Approximate values from a learned model for real and hypothetical materials (not calculations)

crystal; symmetry; system; method; result
Ga2Ca3O6; No. 139; neutral Ga vacancy, Ga-rich limit; ML-r2SCAN meta-GGA; formation energy without structural relaxation 9.8 eV
KMgUTiTeO3; P4mm; -; ML-r2SCAN meta-GGA; magnetization M 0.006 Bohr magnetons per atom
RhZnBa2O6; No. 225; -; ML-r2SCAN meta-GGA; unscreened free-electron (Drude) plasma energy 1.17 eV
BiFe2SbSe8O24; No. 14; -; ML-r2SCAN meta-GGA; d(log moment)/d(log volume) 0.00
C14H12NiAs4O4; No. 15; -; ML-r²SCAN+rVV10; Debye temperature TD 235 K
InMg2Sc3; No. 123; -; ML-r2SCAN meta-GGA; reflectance at 550 nm 54.7 %
SnTiY2S6; No. 146; -; ML-r²SCAN shifted to the HSE06 gap; refractive index nc at 589 nm 3.33
PtRuSrSi2; No. 119; -; ML-r2SCAN meta-GGA; Poisson's ratio 0.194